# Approximate values from a learned model for known or invented materials

We ran ML-r2SCAN+rVV10 on Ta$_{0.79}$Ba$_{0.21}$O$_{2.185}$ glass (remark: a learned potential made the glass) and found that its formation energy is -3.14 eV/atom.
We ran ML-r2SCAN+rVV10 on Zn$_{0.76}$W$_{0.15}$In$_{0.09}$O$_{1.345}$ glass (remark: a learned potential made the glass) and found that its formation energy is -1.75 eV/atom.